# Predictions of a model fitted to DFT for possibly hypothetical materials

formula, space group, theory, high-frequency dielectric constant ε∞ (r2SCAN)
ordered K0.5Li0.5Cu3S2, No. 166, ML-r²SCAN, 6.23
BiF3, No. 191, ML-r²SCAN, 3.37